Values estimated by a neural network for known or invented materials.

ML-r2SCAN+rVV10 run on amorphous Ge30Al13Se43W14 (remark: a learned potential made the glass) finished: ΔEf = -0.36 eV atom⁻¹
ML-r2SCAN+rVV10 run on non-crystalline Se-Te-Ge-S (27 at.% Te, 18 at.% Ge and 5 at.% S, balance Se) (remark: a learned potential made the glass) finished: ΔEf = -0.08 eV atom⁻¹
ML-r2SCAN+rVV10 run on non-crystalline Al25.2La19.8O29.7N25.3 (remark: a learned potential made the glass) finished: ΔEf = -2.49 eV atom⁻¹
ML-r2SCAN+rVV10 run on amorphous Sn25Ge15S60 (remark: a learned potential made the glass) finished: ΔEf = -0.32 eV atom⁻¹